compound, symmetry, theory, result
C7H6AgNO2, Pna21, ML-r2SCAN+rVV10, bulk modulus 20.5 GPa
B15IrS3Se16, Cm, ML-r2SCAN, electronic permittivity by r2SCAN 7.02